According to ML-RPBE, a (103)-oriented surface of SiSnPtC [I-4m2, #119] has a surface energy of 0.51 J/m2.

At the ML-r2SCAN level, a (310)-oriented surface of AgMgCaSr [F-43m, #216] shows a surface energy of 0.59 J/m2.

According to ML-PBEsol, a (110)-oriented surface of Ni2GaAl3Zr [I4/mmm, #139] has a surface energy of 1.83 J/m2.

According to ML-r2SCAN, a (112)-oriented surface of Sc3HfSiO16As3 [P-4m2, #115] has a surface energy of 1.04 J/m2.

At the ML-r2SCAN+rVV10 level, a (10-2)-oriented surface of Nb2LiTe4 [Pm, #6] shows a surface energy of 0.48 J/m2.

According to ML-r2SCAN, a (111)-oriented surface of Rh2SrO4 [Fd-3m, #227] has a surface energy of 1.33 J/m2.

According to ML-PBEsol, the (11-24) surface of YReSiH2 [P63/mmc] has a surface energy of 1.48 J/m2.

At the ML-r2SCAN level, a (0001)-oriented surface of Zn15Sr2Na2 [R-3m, #166] shows a surface energy of 0.73 J/m2.

At the ML-r2SCAN+U level, the (110) surface of Ca2TiAsO6 [Ima2] shows a surface energy of 0.70 J/m2.

According to ML-r2SCAN, a (0001)-oriented surface of LuIn31O48 [R3, #146] has a surface energy of 1.10 J/m2.

According to ML-r2SCAN, a (001)-oriented surface of Ga4Ca [I4/mmm, #139] has a surface energy of 0.86 J/m2.

At the ML-r2SCAN level, a (01-13)-oriented surface of BiGa16As15 [P3m1, #156] shows a surface energy of 0.63 J/m2.

At the ML-r2SCAN+rVV10 level, the (001) surface of Y6P2Se3S [Cm] shows a surface energy of 1.18 J/m2.

At the ML-r2SCAN level, a (100)-oriented surface of PtCo4Y4 [C2/m, #12] shows a surface energy of 1.22 J/m2.

According to ML-r2SCAN, a (112)-oriented surface of Al2FeAg [Pmmm, #47] has a surface energy of 1.29 J/m2.

At the ML-r2SCAN+rVV10 level, the (113) surface of Sr2Rh2GeSi [P4mm] shows a surface energy of 1.01 J/m2.

According to ML-r2SCAN+U+rVV10, a (130)-oriented surface of Co2Mg5O8 [Immm, #71] has a surface energy of 1.51 J/m2.

At the ML-r2SCAN+U level, the (10-2) surface of CsAlO2 [P21/m] shows a surface energy of 0.69 J/m2.

At the ML-r2SCAN level, the (0001) surface of Sc2AsSe [P63/mmc] shows a surface energy of 1.22 J/m2.

At the ML-r2SCAN+rVV10 level, a (001)-oriented surface of VNbSe6 [Pm, #6] shows a surface energy of 0.21 J/m2.

According to ML-r2SCAN, a (100)-oriented surface of Ru4Ta2SbGe [I4/mmm, #139] has a surface energy of 1.33 J/m2.

At the ML-r2SCAN level, a (100)-oriented surface of BiLiS2 [I4_1/amd, #141] shows a surface energy of 0.25 J/m2.

According to ML-r2SCAN, a (10-1)-oriented surface of Si3SnP4S4 [P2_1, #4] has a surface energy of 0.18 J/m2.

At the ML-r2SCAN+rVV10 level, a (100)-oriented surface of Ga3S4 [P2_1/c, #14] shows a surface energy of 0.26 J/m2.